Estimates from a network trained on simulations for possibly hypothetical materials:

Task: estimate the ML-r2SCAN+rVV10 result for amorphous Hf$_{0.48}$Al$_{0.36}$Sc$_{0.16}$O$_{1.74}$ (remark: a learned potential made the glass).
Answer: mass density ρ$_m$ 6.8 g/cm³